ML-r²SCAN gives crystalline W3TiN4 on amorphous HfO2 (remark: a learned potential made the glass; this method failed a lab check) an effective work function of the metal on the dielectric of 4.2 eV.